# Estimates from a network trained on simulations for real and hypothetical materials

Q: What does ML-r²SCAN give for NaYCd2O4 [I-4m2]?
A: The electron effective mass along c is 0.31 m_0.

Q: What does ML-r²SCAN give for orthorhombic GaCa<sub>2</sub>Si<sub>3</sub> [#69]?
A: The interband contribution to ε<sub>2</sub> at 2 eV is 5.51.

Task: estimate the ML-HSE06 result for orthorhombic KYN<sub>4</sub>H<sub>8</sub> [#20].
Answer: predicted E<sub>gap</sub> with SO coupling 4.19 eV

Task: estimate the ML-r²SCAN result for the rhombohedral Cr<sub>2</sub>SrNa<sub>2</sub>O<sub>8</sub> (01-12) surface [#166] (from the bulk band edges).
Answer: electron affinity 4.38 eV

Task: estimate the ML-r²SCAN result for monoclinic TiMg<sub>2</sub>GeP<sub>4</sub>O<sub>16</sub> [#4].
Answer: electronic polarizability α<sub>e</sub> 26.8 Å³ per formula unit

Task: estimate the ML-r²SCAN+rVV10 result for a neutral sulfur vacancy defect (VS) in LaCsSiSe3S [Pnma] (at the S-rich extreme).
Answer: E<sub>f</sub> (unrelaxed) 3.51 eV

Task: estimate the ML-r²SCAN result for monoclinic Pd<sub>2</sub>Y<sub>3</sub>As<sub>4</sub> [#12].
Answer: solar absorptance at zero transmittance 52.3 %

Task: estimate the ML-r²SCAN with spin–orbit coupling result for AgTlB2Cl8 [P-1].
Answer: k-linear conduction-band spin-splitting coefficient 0.0000 eV Å

Q: What does ML-r²SCAN+rVV10 give for orthorhombic AgYBaSe<sub>2</sub>O [#63]?
A: The F<sub>vib</sub>(1000 K) is -434 meV/atom.

Task: estimate the ML-r²SCAN result for SiTeO5 [C2/c].
Answer: F<sub>vib</sub>(100 K) 89.3 meV/atom

Task: estimate the ML-r²SCAN result for orthorhombic ZnPt<sub>2</sub>Rh<sub>2</sub> [#71].
Answer: predicted E<sub>gap</sub> with SO coupling 0.00 eV

Task: estimate the ML-r²SCAN with HSE06 band edges result for Y on Ba's site in BaNbSbO6 [P-31c] (in the growth that favours it most) (remark: further charges may be stable).
Answer: formation energy (charge 0, Fermi level at VBM) 2.10 eV

Task: estimate the ML-r²SCAN result for rhombohedral Ca<sub>2</sub>Ga<sub>15</sub>P<sub>7</sub>Pd<sub>3</sub>Pt<sub>21</sub> [#166].
Answer: reflectance at 550 nm 52.2 %

Q: What does ML-r²SCAN+U give for monoclinic IrCr<sub>2</sub>MnO<sub>6</sub> [#10]?
A: The C<sub>12</sub> is 156 GPa.

Task: estimate the ML-r²SCAN result for monoclinic Mg<sub>4</sub>VCr<sub>2</sub> [#12].
Answer: bulk modulus 58 GPa

Task: estimate the ML-r²SCAN result for orthorhombic RuZn<sub>4</sub>Zr<sub>4</sub>MgHf<sub>10</sub> [#26].
Answer: interband contribution to ε<sub>2</sub> at 0.5 eV 78